tungsten in platinum at 800 K; ML-r²SCAN; GB segregation free energy: -0.02 eV
Pd in Rh at 600 K; ML-r²SCAN; GB segregation free energy: -0.24 eV
bromine in titanium at 900 K; ML-r²SCAN; GB segregation free energy: -0.53 eV
P in Cu at 750 K; ML-r²SCAN; GB segregation free energy: -0.84 eV
bismuth in titanium at 600 K; ML-r²SCAN; GB segregation free energy: -0.38 eV
nitrogen in molybdenum at 400 K; ML-r²SCAN; GB segregation free energy: -2.23 eV
calcium in cobalt at 600 K; ML-r²SCAN; GB segregation free energy: -1.49 eV
aluminum in palladium at 650 K; ML-r²SCAN; GB segregation free energy: -0.17 eV